# Output of a DFT surrogate for possibly hypothetical materials (not simulated directly)

bcc K (100) deposited on monoclinic BiVO4 (11-1) was studied in ML-r2SCAN+rVV10 with HSE06 band edges (remark: this method failed a lab check), where its φBn equals 0.1 eV.
tetragonal Sn (101) deposited on orthorhombic PbZrO3 (011) was studied in ML-r2SCAN+rVV10 with HSE06 band edges (remark: this method failed a lab check), where its φBn equals 1.0 eV.
Within ML-r2SCAN+rVV10 with HSE06 band edges, orthorhombic Hf3AlN (001) deposited on trigonal SrMg2Bi2 (0001) (remark: this method failed a lab check) is found to have a φBn of 0.3 eV.
hexagonal CrSb (10-10) deposited on hexagonal GaN (10-10) was studied in ML-r2SCAN+rVV10 with HSE06 band edges (remark: this method failed a lab check), where its φBn equals 1.1 eV.
Within ML-r2SCAN+rVV10 with HSE06 band edges, orthorhombic ScGe (001) deposited on tetragonal BaS3 (100) (remark: this method failed a lab check) is found to have a φBn of 1.0 eV.
cubic CoSi2 (110) deposited on perovskite NdScO3 (100) was studied in ML-r2SCAN+rVV10 with HSE06 band edges (remark: this method failed a lab check; 4f levels left out), where its φBn equals 2.2 eV.
rutile IrO2 (100) deposited on orthorhombic KNbO3 (010) was studied in ML-r2SCAN+rVV10 with HSE06 band edges (remark: this method failed a lab check), where its φBn equals 0.5 eV.
Pmmn TaNi3(100) on Amm2 BaTiO3(100) was studied in ML-r2SCAN+rVV10 with HSE06 band edges (remark: this method failed a lab check), where its φBn equals 0.3 eV.
orthorhombic HfSi2 (010) deposited on sillenite Bi12GeO20 (100), fit 2 was studied in ML-r2SCAN+rVV10 with HSE06 band edges (remark: this method failed a lab check), where its φBn equals 0.6 eV.
Fm-3m Ni(100) on I-42d AgInTe2(001) was studied in ML-r2SCAN+rVV10 with HSE06 band edges (remark: this method failed a lab check), where its φBn equals 0.5 eV.
orthorhombic Ru4Si3 (001) deposited on zinc-blende BeTe (100), fit 2 was studied in ML-r2SCAN+rVV10 with HSE06 band edges (remark: this method failed a lab check), where its φBn equals 1.9 eV.
Within ML-r2SCAN+rVV10 with HSE06 band edges, monoclinic MoO2 (010) deposited on orthorhombic LaAsTe (001) (remark: this method failed a lab check) is found to have a φBn of 0.3 eV.